Properties predicted by machine learning for materials that may not exist (not simulated directly)

Formula; Space group; Functional; Result
Bi₃HgN₂P; P3̄m1; ML-r²SCAN, quasi-harmonic to first order; mean linear thermal expansion coefficient at 300 K from r2SCAN 17.7 10⁻⁶/K
Al₂Ti₅N₃ (aluminum titanium nitride); P6₃/mmc; ML-r²SCAN, quasi-harmonic to first order; mean linear thermal expansion coefficient at 300 K from r2SCAN 7.5 10⁻⁶/K
Ni₅Ir₄Ga₄ intermetallic; I4/m; ML-DFT-r2SCAN; average linear thermal expansivity at T = 300 K 10.4 10⁻⁶/K
Ca₃BeCu₇Ge₇ (calcium beryllium copper germanide); F4̄3m; ML-r²SCAN, quasi-harmonic to first order; mean linear thermal expansion coefficient at 300 K from r2SCAN 16.8 10⁻⁶/K
Al₄MnOSe₆; P6₃mc; ML-DFT-r2SCAN; average linear thermal expansivity at T = 300 K 7.0 10⁻⁶/K
CCrO₃; R3̄c; ML-r²SCAN+U; average linear thermal expansivity at T = 300 K 6.7 10⁻⁶/K
Ba₂Ir₃O₈ (barium iridium oxide); C2/m; ML-r²SCAN, quasi-harmonic to first order; mean linear thermal expansion coefficient at 300 K from r2SCAN 6.0 10⁻⁶/K
LiGa7B16; Cm; ML-r²SCAN, quasi-harmonic to first order; mean linear thermal expansion coefficient at 300 K from r2SCAN 7.6 10⁻⁶/K
ZnTa2O6; C2/m; ML-r²SCAN, quasi-harmonic to first order; mean linear thermal expansion coefficient at 300 K from r2SCAN 7.9 10⁻⁶/K
GdSnTaO₆ (gadolinium tin tantalum oxide); P2₁/c; ML-r²SCAN, quasi-harmonic to first order; mean linear thermal expansion coefficient at 300 K from r2SCAN 5.3 10⁻⁶/K
Ge₃Te₄; P321; ML-DFT-r2SCAN; average linear thermal expansivity at T = 300 K 16.0 10⁻⁶/K
MgPrO2Cl; I4mm; ML-r²SCAN+rVV10, quasi-harmonic to first order; mean linear thermal expansion coefficient at 300 K from r2SCAN 14.6 10⁻⁶/K
Li₂ThTe₃ (lithium thorium telluride); Fddd; ML-r²SCAN+rVV10, quasi-harmonic to first order; mean linear thermal expansion coefficient at 300 K from r2SCAN 23.0 10⁻⁶/K
HgMo₃S₂ (mercury molybdenum sulfide); Pmc2₁; ML-DFT-r2SCAN; average linear thermal expansivity at T = 300 K 11.4 10⁻⁶/K
ThIr₆Ag₄ intermetallic; I4/mcm; ML-r²SCAN, quasi-harmonic to first order; mean linear thermal expansion coefficient at 300 K from r2SCAN 9.8 10⁻⁶/K
SrCa₃Sn₄O₁₂ (strontium calcium tin oxide); Pm; ML-r²SCAN, quasi-harmonic to first order; mean linear thermal expansion coefficient at 300 K from r2SCAN 8.0 10⁻⁶/K
Y4MnGa12; Im-3m; ML-r²SCAN, quasi-harmonic to first order; mean linear thermal expansion coefficient at 300 K from r2SCAN 16.6 10⁻⁶/K
Au₂B₂Ir₂Rh; P6₃/mmc; ML-r²SCAN, quasi-harmonic to first order; mean linear thermal expansion coefficient at 300 K from r2SCAN 9.1 10⁻⁶/K
As₇Ga₈Sb; F4̄3m; ML-r²SCAN+rVV10; average linear thermal expansivity at T = 300 K 6.4 10⁻⁶/K
As₄HfSi₃; R3m; ML-DFT-r2SCAN; average linear thermal expansivity at T = 300 K 6.6 10⁻⁶/K
CaPTe₃; P2₁/c; ML-r²SCAN+rVV10, quasi-harmonic to first order; mean linear thermal expansion coefficient at 300 K from r2SCAN 17.5 10⁻⁶/K
GaSbO4; Pbcn; ML-r²SCAN, quasi-harmonic to first order; mean linear thermal expansion coefficient at 300 K from r2SCAN 5.2 10⁻⁶/K
Bi₂MnS₄ (bismuth manganese sulfide); R3̄m; ML-r²SCAN+rVV10; average linear thermal expansivity at T = 300 K 15.3 10⁻⁶/K
PbYCuSe3; Cmcm; ML-r²SCAN+rVV10; average linear thermal expansivity at T = 300 K 16.6 10⁻⁶/K